## NbSr3KO6 in R-3c, no. 167
ML-DFT-r2SCAN results
hole effective mass mh* in the (001) plane: 6.4 m_0

## CrMnNdSr3O8 in C2/c, no. 15
ML-r2SCAN+U results
elastic stiffness C11: 250 GPa

## Sr4N2S in Cmcm, no. 63, evaluated at temperature T = 300 K
ML-DFT-r2SCAN results
heat-capacity-weighted phonon–phonon linewidth in per cent of frequency: 4.99

## CrAlO4Cl in P4/n, no. 85
ML-r2SCAN+rVV10 results
density: 2.83 g/cm³

## RuIrCaO6 in P-31c, no. 163
ML-DFT-r2SCAN results
estimated V(dE_g/dV): 0.68 eV

## Sr3GeO in Pnma
ML-r2SCAN+rVV10 results
m*_DOS (electrons): 0.33 m_0

## KPO3 in P-1, interstitial O, in the growth that favours it most
ML-r2SCAN with HSE06 band edges results
remark: further charges may be stable
defect formation energy at the valence band maximum (q = +2): 1.83 eV

## NaUO3 in Pnma
ML-r2SCAN+U results
estimated energy gap including spin-orbit interaction: 1.74 eV

## tetragonal tantalum phosphide (001)/tetragonal Ba2ZnN2 (001)
ML-r2SCAN+rVV10 with HSE06 band edges results
remark: this method failed a lab check
ΦBp: 0.88 eV

## PtCdHo2O6 in P2_1/c, no. 14
ML-DFT-r2SCAN results
highest polar longitudinal optical phonon frequency: 668 cm^-1

## Pd3Ag2NaH3F18 in P1, no. 1
ML-DFT-r2SCAN results
density: 4.33 g/cm³

## In4La3AcP8O32 in P4, no. 75
ML-r2SCAN shifted to the HSE06 gap results
estimated absorption onset relative to the band gap: 0.613 eV